Output of a DFT surrogate for materials that may not exist (not simulated directly)

[ML-r²SCAN+rVV10] a-Si0.6B0.18O0.08H0.14 (density 1.530 g/cm³) (remark: a learned potential made the glass): per-atom formation energy = 0.0 eV atom⁻¹
[ML-r²SCAN] Bi1 O6 Pa1 Pb1 in #102: hole effective mass = 1.3 m₀
[ML-r²SCAN] a-C0.18Te0.82 (density 2.440 g/cm³) (remark: a learned potential made the glass): static dielectric constant ε_0 = 29
[ML-r²SCAN+rVV10] Pa-3 SrN2O6(110) on F-43m SiC(111)B (remark: this method failed a lab check): work of separation = 1.3 J m-2